A fitted model's guesses (not first-principles results)

Ge(001) with a LaPd$_3$ overlayer by ML-r²SCAN with HSE06 band edges (remark: this method failed a lab check) → electron barrier height 0.49 eV
V$_2$MoO$_8$ (space group Cmm2) by ML-HSE06 → estimated bandgap 2.04 eV
BiOCl(001) (P4/nmm)/Sm$_2$O$_2$S(0001) (P-3m1) stack, fit 3 by ML-r²SCAN+rVV10 with HSE06 band edges (remark: 4f levels left out) → valence band lineup (film measured from the substrate) -2.51 eV
Rb$_2$GeS$_3$ (space group P6$_3$/mcm) by ML-r2SCAN → high-frequency dielectric constant ε$_∞$ 3.46
film of crystalline WZrC$_2$ on a-Al$_2$O$_3$, with 2 O/nm² at the interface by ML-r2SCAN (remark: a learned potential made the glass) → unrelaxed work of separation 2.77 J m-2
Ca$_2$Ir$_4$Ga$_3$Sn (space group P-4m2) by ML-r2SCAN → bulk modulus B$_0$ 131 GPa
Bi(0001) on top of Sr-terminated SrZrO$_3$(010) by ML-r²SCAN+rVV10 (remark: this method failed a lab check) → interfacial cleavage energy 0.35 J m-2
Nb$_6$C$_5$(11-1) (C2/m)/CaF$_2$(111) (Fm-3m) interface by ML-r²SCAN+rVV10 with HSE06 band edges (remark: this method failed a lab check) → electron barrier height 2.41 eV
amorphous SiO2/HfO2 with an oxide layer of 75% Ba and 25% Pb by ML-r2SCAN (remark: a learned potential made the glass; this method failed a lab check; the HfO2 is largely crystalline) → threshold voltage shift -1.317 V
Hf$_6$Ga$_2$B (space group P-62m) by ML-r2SCAN → bulk modulus B$_0$ 131 GPa
PdGeS$_3$ (space group C2/m), chlorine-for-sulfur substitution, growth conditions giving the lowest defect formation energy by ML-r²SCAN+rVV10 with HSE06 band edges (remark: further charges may be stable) → energy of defect formation with the Fermi level at the gap centre 0.96 eV
LiSrHfSbO$_6$ (space group F-43m) by ML-HSE06 → ΔE$_f$ -2.58 eV atom⁻¹